Values estimated by a neural network for materials that may not exist (not first-principles results).

crystal; functional; interface energy [J/m²]
Ti2Pd3/c-BN(001) Schottky junction; ML-r2SCAN; 2.93
LaSn3/CdTe(110) Schottky junction; ML-r2SCAN; -0.22
ScB2/Si(110) Schottky junction; ML-r2SCAN; 1.21
YNi on GaN(10-10); ML-r2SCAN; -0.36
TiH2 on AlGaAs2(110); ML-r2SCAN; 1.07
Zr2Ni/CdS(10-10) Schottky junction; ML-r2SCAN; -1.06
YNi/GaN(0001) Schottky junction; ML-r2SCAN; 0.15
SrSi/c-BN(001) Schottky junction; ML-r2SCAN; 3.62
PtSn/Si(001) Schottky junction, with segregated Sn; ML-r2SCAN; 0.52
HfB2/GaSb(001) Schottky junction; ML-r2SCAN; 2.21
Cu on Ga2AsP(110); ML-r2SCAN; 1.13
HfGe2/c-BN(110) Schottky junction; ML-r2SCAN; 2.60
V3Si/diamond(111) Schottky junction; ML-r2SCAN; 3.06
SrVO3/GaN(0001) Schottky junction; ML-r2SCAN; 0.16
VPd3/β-Ga2O3(-201) Schottky junction; ML-r2SCAN; 1.21
Eu on AlN(0001); ML-r2SCAN; 1.10
ScSn2/AlGaN2(0001) Schottky junction; ML-r2SCAN; 0.33
TaRh3 on AlN(10-10); ML-r2SCAN; 2.56
Y3Au2/CdS(10-10) Schottky junction; ML-r2SCAN; -2.30
CoIn2/Si(001) Schottky junction; ML-r2SCAN; 0.61
Ti2Ga/AlGaAs2(001) Schottky junction; ML-r2SCAN; 0.44
RhSi/α-Ga2O3(0001) Schottky junction; ML-r2SCAN; 0.71
Nb3Au2 on Ge(111); ML-r2SCAN; 0.45
Hf3Rh5/AlSb(110) Schottky junction; ML-r2SCAN; 0.49
WC/CdS(000-1) Schottky junction; ML-r2SCAN; 1.86
MgEr/GaSb(110) Schottky junction; ML-r2SCAN; -1.21
Ru2Si/β-Ga2O3(001) Schottky junction; ML-r2SCAN; 1.71
Ni2In/H-terminated diamond(001) Schottky junction; ML-r2SCAN; 0.86
Rh2Ge/AlGaN2(10-10) Schottky junction; ML-r2SCAN; 1.93
ScRu/ZnO(10-10) Schottky junction; ML-r2SCAN; -2.45
TiNi3/Si(110) Schottky junction; ML-r2SCAN; 0.33
GdSi2 on ZnS(001); ML-r2SCAN; -0.85